| Crystal | Space group | Functional | Crystal binding energy relative to isolated atoms [eV per atom] |
|---|---|---|---|
| Al1 Ba1 Ca3 Mg12 Si3 | No. 11 | ML-DFT (r2SCAN) | 2.54 |